Calculated results with some random noise added

{"formula": "α-Al2O3", "case": "Y-on-Al substitution paired with the Zn_Al substitutional defect at nearest-neighbour distance", "xc": "approximate HSE06", "charge-conserving binding energy for Y_Al(0) + Zn_Al(+1) → Y_Al–Zn_Al(+1) [eV]": 0.53}
{"formula": "wurtzite GaN", "sg": "P63mc", "case": "complex of P occupying one N site and interstitial N at nearest-neighbour separation", "xc": "approximate HSE06", "complex binding energy with E_F at mid-gap [eV]": 0.05}
{"formula": "monoclinic ZrO2", "case": "complex of a scandium atom occupying a zirconium site and interstitial fluorine", "xc": "approximate HSE06", "remark": "Sc_Zr–F_i(0) can rearrange into a lower defect; the host may rearrange around Sc_Zr–F_i(0); Sc_Zr–F_i can rearrange into a lower defect; the host may rearrange around F_i(0); F_i can rearrange into a lower defect", "neutral-state association energy [eV]": 1.29}
{"formula": "zinc-blende ZnTe", "case": "Cl on the Te site paired with Cl at a Te site", "xc": "approximate HSE06", "remark": "the host may rearrange around Cl_Te–Cl_Te(-2); the host may rearrange around Cl_Te(-1)", "reaction energy gain for Cl_Te(-1) + Cl_Te(-1) → Cl_Te–Cl_Te(-2) [eV]": 0.15}
{"formula": "bixbyite In2O3", "case": "Mg_In-Mg_In pair", "xc": "approximate HSE06", "complex binding energy, Mg_In(-1) + Mg_In(-1) → Mg_In–Mg_In(-2) [eV]": -0.32}
{"formula": "zinc-blende GaAs", "case": "B on Ga's site next to S on As's site", "xc": "approximate HSE06", "charge-conserving binding energy for B_Ga(0) + S_As(+1) + e⁻ → B_Ga–S_As(0) [eV]": -0.13}
{"formula": "SiGe, ordered as zinc blende (the real alloy is random)", "case": "B on Si's site next to P on Si's site", "xc": "approximate HSE06", "remark": "B_Si–P_Si(0) can rearrange into a lower defect; B_Si(-1) can rearrange into a lower defect; P_Si(+1) can rearrange into a lower defect", "binding energy (positive if they attract) (B_Si(-1) + P_Si(+1) → B_Si–P_Si(0)) [eV]": -0.07}
{"formula": "4H-SiC", "case": "nearest-neighbor pair of a carbon interstitial and magnesium substituting for silicon", "xc": "approximate HSE06", "remark": "Mg_Si–C_i can rearrange into a lower defect", "fixed-charge binding energy for Mg_Si(-1) + C_i(+1) → Mg_Si–C_i(0) [eV]": 2.64}
{"formula": "silicon", "case": "Al on Si's site next to interstitial O", "xc": "approximate HSE06", "binding energy at E_F = the valence band's top [eV]": 0.64}
{"formula": "HfO2", "sg": "Pca21", "case": "Y in place of one Hf atom beside Ti substituting for Hf", "xc": "approximate HSE06", "binding energy for Ti_Hf(0) + Y_Hf(0) → Ti_Hf–Y_Hf(0) [eV]": 0.22}
{"formula": "rock-salt MgO", "case": "nearest-neighbor pair of a missing Mg atom and Li in place of one Mg atom", "xc": "approximate HSE06", "binding energy of the -2 complex [eV]": -0.46}
{"formula": "bixbyite Sc2O3", "case": "complex of F at an O site and a V_Sc vacancy", "xc": "approximate HSE06", "remark": "the host may rearrange around F_O–v_Sc(+2); the host may rearrange around v_Sc(+1)", "pair binding energy at total charge +2 [eV]": 0.46}
{"formula": "β-Si3N4", "case": "Ti on Si's site next to interstitial H", "xc": "approximate HSE06", "binding energy with pair and constituents neutral [eV]": 1.5}
{"formula": "diamond-cubic Ge", "sg": "Fd-3m", "case": "nearest-neighbour configuration of S at a site normally held by Ge and substitutional S on the Ge site", "xc": "approximate HSE06", "binding energy associated with S_Ge(+1) + S_Ge(+1) → S_Ge–S_Ge(+2) [eV]": 2.22}
{"formula": "β-Ga2O3", "case": "S on O's site next to Sn on Ga's site", "xc": "approximate HSE06", "complex binding energy with E_F at mid-gap [eV]": -0.07}
{"formula": "Hf0.5Zr0.5O2 in hafnia's polar orthorhombic form, with Hf and Zr in alternate (001) planes", "case": "substitutional Si on the Hf site immediately neighbouring a single W atom replacing Hf", "xc": "approximate HSE06", "binding energy of the complex formed via Si_Hf(0) + W_Hf(+1) → Si_Hf–W_Hf(+1) [eV]": 0.51}
{"formula": "hexagonal La2O3", "sg": "P-3m1", "case": "nearest-neighbor pair of a V_La vacancy and a germanium atom occupying a lanthanum site", "xc": "approximate HSE06", "remark": "the host may rearrange around Ge_La–v_La(0); Ge_La–v_La can rearrange into a lower defect; the host may rearrange around v_La(-1)", "binding energy (positive if they attract) (Ge_La(+1) + v_La(-1) → Ge_La–v_La(0)) [eV]": 0.3}
{"formula": "InGaZnO4", "sg": "P2/m", "case": "complex of substitutional Zn on the Ga sublattice and the In vacancy, an ordered alloy", "xc": "approximate HSE06", "remark": "the host may rearrange around Zn_Ga–v_In(-1); Zn_Ga–v_In can rearrange into a lower defect; the host may rearrange around v_In(0)", "binding energy of the pair in charge state -1 [eV]": 0.26}
{"formula": "CuAu-I ordered InGaAs2", "sg": "P-4m2", "case": "C atom occupying an As site next to a Si atom occupying a Ga site, an ordered alloy", "xc": "approximate HSE06", "remark": "C_As–Si_Ga(0) can rearrange into a lower defect", "binding energy in the neutral charge state [eV]": 1.17}
{"formula": "zinc-blende InP", "case": "Si substituting for In immediately neighbouring Si on the In sublattice", "xc": "approximate HSE06", "binding energy of the neutral pair [eV]": -0.5}
{"formula": "hafnon, HfSiO4", "case": "Al atom occupying a Si site paired with B on the Si site", "xc": "approximate HSE06", "remark": "Al_Si–B_Si can rearrange into a lower defect", "binding energy of the complex formed via Al_Si(-1) + B_Si(-1) → Al_Si–B_Si(-2) [eV]": -0.18}
{"formula": "2H-AlN", "case": "Li_Al-Li_Al pair", "xc": "approximate HSE06", "remark": "Li_Al–Li_Al can rearrange into a lower defect", "binding energy associated with Li_Al(-1) + Li_Al(-1) → Li_Al–Li_Al(-2) [eV]": -0.26}
{"formula": "h-BN", "sg": "P63/mmc", "case": "Be_B substitution paired with a vacancy on the N site", "xc": "approximate HSE06", "binding energy associated with Be_B(-1) + v_N(+1) → Be_B–v_N(0) [eV]": 2.95}
{"formula": "cuprite Cu2O", "case": "Zn substituting for Cu and one Cl atom in place of a host O atom on neighbouring sites", "xc": "approximate HSE06", "remark": "the host may rearrange around Cl_O(-1)", "binding energy (attraction positive) for Cl_O(-1) + Zn_Cu(+1) → Cl_O–Zn_Cu(0) [eV]": 1.31}